Surrogate-model predictions

Calculations on Se_Si-F_i in Si-I with ML-HSE06 (remark: shallow levels aren't counted) yield a (1+/0) thermodynamic transition level above the valence band edge of 1.11 eV.

With ML-predicted HSE06, we obtain for Mg_Si-Nb_Si in β-Si3N4 (remark: shallow levels aren't counted) a (0/1-) thermodynamic transition level above the valence band edge of 0.84 eV.

Calculations on P_O-C_i in wurtzite BeO (#186) with ML-predicted HSE06 (remark: shallow levels aren't counted) yield a (5+/4+) thermodynamic transition level above the valence band edge of 0.06 eV.

Calculations on P_O-P_Zn in wurtzite ZnO with ML-predicted HSE06 (remark: shallow levels aren't counted) yield a (2+/0) thermodynamic transition level above the valence band edge of 2.23 eV.

With estimated HSE06, we obtain for In_Si-V_Ge in zinc-blende Si0.5Ge0.5 (chemically ordered alloy) (remark: shallow levels aren't counted) a (1-/2-) thermodynamic transition level above the valence band edge of 0.85 eV.

Calculations on In_Hf-V_Hf in monoclinic HfO2 with estimated HSE06 (remark: shallow levels aren't counted) yield a (0/1-) thermodynamic transition level above the valence band edge of 1.14 eV.

With estimated HSE06, we obtain for Zn_Al-Zn_Al in wurtzite AlN (#186) (remark: shallow levels aren't counted) a (0/1-) thermodynamic transition level above the valence band edge of 0.81 eV.

Calculations on Hf_Ga-N_i in α-GaN with ML-HSE06 (remark: shallow levels aren't counted) yield a (2+/1+) thermodynamic transition level above the valence band edge of 0.93 eV.